Surrogate-model predictions

Co2MnSn(100) (Fm-3m) deposited on SnF3(100) (Fm-3m) by ML-estimated r²SCAN+rVV10 (remark: this method failed a lab check: work of separation) -> ideal work of separation (W_sep) 1.29 J/m^2
P63/mmc Nb2GaC(10-10) on Fm-3m Pt(100) by ML-estimated r²SCAN+rVV10 -> ideal work of separation (W_sep) 3.88 J/m^2